Predictions of a model fitted to DFT for possibly hypothetical materials (not calculations)

When Sc4Ta2Ir5W5 [P63/mmc] is calculated with ML-r²SCAN, the imaginary part of the interband dielectric function at 1.25 eV is 33.6. We ran ML-r²SCAN on Mn2Fe3Al4 [C2/m] and found that its imaginary part of the interband dielectric function at 1.25 eV is 27.9. We ran ML-r²SCAN on AgGaTa [P-3m1, #164] and found that its imaginary part of the interband dielectric function at 1.25 eV is 28.0. When Co2La5Te [C2/m, #12] is calculated with ML-r²SCAN, the imaginary part of the interband dielectric function at 1.25 eV is 27.4.